# Surrogate-model predictions for possibly hypothetical materials

At the ML-r2SCAN+U level, triclinic CaNi2Ge4O14 (P1) shows a C12 of 58 GPa. At the ML-r2SCAN meta-GGA level, IrS2 (Pa-3) shows a C12 of 112 GPa. According to ML-r2SCAN meta-GGA, tetragonal PdCoSrAs2 (I-4m2) has a C12 of 35 GPa. According to ML-r2SCAN meta-GGA, CsCl-type CdSr has a C12 of 20 GPa. At the ML-r2SCAN meta-GGA level, rhombohedral RhHf2AgO6 (R3) shows a C12 of 171 GPa. At the ML-r2SCAN meta-GGA level, HfZrGa2 (Amm2) shows a C12 of 112 GPa. At the ML-r2SCAN meta-GGA level, CsAu (P63/mmc) shows a C12 of 10 GPa. At the ML-r2SCAN+rVV10 level, monoclinic Ti2IrTe6 (C2/m) shows a C12 of 19 GPa.